Estimates for ideal, clean interfaces

## F-43m LiAlSi(110) on Im-3 IrAs3(110)
ML-r2SCAN+rVV10 results
ideal work of separation: 2.08 J m⁻²